{"compound": "amorphous Si36Al35Ca29 oxynitride with 20% N", "method": "ML-r2SCAN+rVV10", "remark": "a learned potential made the glass", "mean bond length [Å]": 1.997}
{"compound": "melt-quenched amorphous La27P73", "method": "ML-r2SCAN", "remark": "a learned potential made the glass", "mean bond length [Å]": 2.733}